Q: What does ML-DFT-r2SCAN give for rhombohedral Al2IrBa2 (space group #166)?
A: The max. plasma freq. is 3.6 eV.

Q: What does ML-DFT-r2SCAN give for Gd2V2Ga3Cu5 (space group P3m1)?
A: The max. plasma freq. is 2.8 eV.

Q: What does ML-DFT-r2SCAN give for monoclinic Ge5As5Au12 (space group #5)?
A: The max. plasma freq. is 3.8 eV.

Q: What does ML-r2SCAN+rVV10 give for trigonal HfTe2 (space group #164)?
A: The max. plasma freq. is 1.4 eV.

Task: estimate the ML-DFT-r2SCAN result for orthorhombic Pd5TcSc6 (space group #65).
Answer: max. plasma freq. 5.1 eV

Task: estimate the ML-DFT-r2SCAN result for monoclinic Sn2AuBa2 (space group #15).
Answer: max. plasma freq. 2.5 eV

Task: estimate the ML-DFT-r2SCAN result for orthorhombic Mo5VNb6 (space group #71).
Answer: max. plasma freq. 5.5 eV

Task: estimate the ML-DFT-r2SCAN result for tetragonal Sn2Sr3 (space group #127).
Answer: max. plasma freq. 2.7 eV

Q: What does ML-DFT-r2SCAN give for tetragonal Sn4Ni9Y (space group #140)?
A: The max. plasma freq. is 3.1 eV.

Task: estimate the ML-DFT-r2SCAN result for Mn4Co2Ga5 (space group P2/m).
Answer: max. plasma freq. 3.1 eV

Task: estimate the ML-DFT-r2SCAN result for orthorhombic RhTmSi2 (space group #63).
Answer: max. plasma freq. 6.4 eV

Q: What does ML-DFT-r2SCAN give for YSiNiPd3Rh (space group P4/nmm)?
A: The max. plasma freq. is 3.6 eV.

Q: What does ML-DFT-r2SCAN give for orthorhombic Al2AgTi6 (space group #71)?
A: The max. plasma freq. is 1.8 eV.

Q: What does ML-DFT-r2SCAN give for monoclinic AlNiSb (space group #14)?
A: The max. plasma freq. is 4.0 eV.

Q: What does ML-DFT-r2SCAN give for tetragonal AuMg5 (space group #123)?
A: The max. plasma freq. is 7.5 eV.

Task: estimate the ML-r2SCAN+rVV10 result for orthorhombic InEuCaSb2 (space group #71).
Answer: max. plasma freq. 2.0 eV